Estimates, from a fitted model

Columns: ML-estimated fundamental gap [electronvolts]; ML-estimated bulk modulus [gigapascals]; ML-estimated volume per atom [Å³ per atom]
Ge$_{0.12}$Sn$_{0.88}$S 1.23 33.2 24.4
Y$_4$InSbS$_9$ 1.96 63 22.4
CaHfSe$_3$ 1.55 58 24.9
Cs$_5$Sb$_2$PdBr$_{15}$ 1.42 13.1 35.5
cubic Ni$_{1.6}$Cu$_{0.4}$GeO$_4$ (#227) 2.91 196 9.88
GaSb$_{0.27}$As$_{0.73}$ 0.91 68 24.1
PrAu3Cl6 2.99 25.8 26.3
Na$_4$BeC$_4$I$_2$O$_{14}$ 3.93 33.3 13.27